Crystal; Functional; Remark; Mean coordination of the cations
amorphous Si79La21 oxide; ML-r2SCAN+rVV10; a learned potential made the glass; 4.54
a-(B0.72La0.22Al0.06)2O3; ML-r2SCAN+rVV10; a learned potential made the glass; 4.29
amorphous Co73Zr27 oxide; ML-r2SCAN+rVV10; a learned potential made the glass; 5.25
a-Al29La15.6O32.7N22.7; ML-r2SCAN+rVV10; a learned potential made the glass; 4.91
amorphous P53Ti47 oxide; ML-r2SCAN+rVV10; a learned potential made the glass; 4.62
amorphous Si89Sr11 oxynitride with 30% N; ML-r2SCAN+rVV10; a learned potential made the glass; 4.29
a-In-Si-Mg-O (cation ratio In:Si:Mg = 55:40:5); ML-r2SCAN+rVV10; a learned potential made the glass; 4.92
amorphous Sn/Zn/Al-doped In2O3 (12 cation % Sn, 7 cation % Zn and 5 cation % Al); ML-r2SCAN+rVV10; a learned potential made the glass; 5.53
a-B-Ca-P-O (cation ratio B:Ca:P = 46:38:16); ML-r2SCAN+rVV10; a learned potential made the glass; 4.63
amorphous Al37Hf37Lu21Si5 oxide; ML-r2SCAN+rVV10; a learned potential made the glass; 5.53
a-Lu27.3Hf15.4O28.7N28.7; ML-r2SCAN+rVV10; a learned potential made the glass; 5.50
amorphous In55Sn32Zn13 oxide; ML-r2SCAN+rVV10; a learned potential made the glass; 5.57
amorphous Ti79S11Zr10 oxide; ML-r2SCAN+rVV10; a learned potential made the glass; 5.49
a-Al19.9Ca12.3Si10.2O47.8N9.8; ML-r2SCAN+rVV10; a learned potential made the glass; 4.71
a-Ta-Sn-Hf-O (cation ratio Ta:Sn:Hf = 56:24:20); ML-r2SCAN+rVV10; a learned potential made the glass; 5.86
amorphous Si59Fe41 oxynitride with 60% N; ML-r2SCAN+rVV10; a learned potential made the glass; 4.28
a-IGTO (In:Sn:Ga = 40:32:28); ML-r2SCAN+rVV10; a learned potential made the glass; 5.47
amorphous Hf-doped Al2O3 (4 cation % Hf); ML-r2SCAN+rVV10; a learned potential made the glass; 4.69
a-(Zr0.69Ti0.31)O2; ML-r2SCAN+rVV10; a learned potential made the glass; 6.34
a-Ti-Sn-In-O (cation ratio Ti:Sn:In = 37:35:28); ML-r2SCAN+rVV10; a learned potential made the glass; 5.75
amorphous B-doped CaO (20 cation % B); ML-r2SCAN+rVV10; a learned potential made the glass; 5.20
amorphous Zr/Ta-doped B2O3 (13 cation % Zr and 11 cation % Ta); ML-r2SCAN+rVV10; a learned potential made the glass; 3.80
amorphous Y76Co21P3 oxide; ML-r2SCAN+rVV10; a learned potential made the glass; 5.86
a-SiPbNbOxNy (Si:Pb:Nb = 57:28:15, O:N = 84:16); ML-r2SCAN+rVV10; a learned potential made the glass; 4.65
a-(Hf0.68Ti0.23Ge0.09)O2; ML-r2SCAN+rVV10; a learned potential made the glass; 6.09
a-Nb-Ba-Li-O (cation ratio Nb:Ba:Li = 47:27:26); ML-r2SCAN+rVV10; a learned potential made the glass; 5.93
a-P-Si-O (cation ratio P:Si = 73:27); ML-r2SCAN+rVV10; a learned potential made the glass; 4.09
a-In-Si-Zn-Sn-O (cation ratio In:Si:Zn:Sn = 65:16:11:8); ML-r2SCAN+rVV10; a learned potential made the glass; 5.26
a-Si38.9Al2O15.4N43.7; ML-r2SCAN+rVV10; a learned potential made the glass; 4.02
amorphous Ta71Si17Ge7Hf5 oxide; ML-r2SCAN+rVV10; a learned potential made the glass; 5.22
a-Mg-In-Zn-Ga-O (cation ratio Mg:In:Zn:Ga = 34:32:24:10); ML-r2SCAN+rVV10; a learned potential made the glass; 4.81
a-La25.2Si17.5O25.7N31.5; ML-r2SCAN+rVV10; a learned potential made the glass; 5.50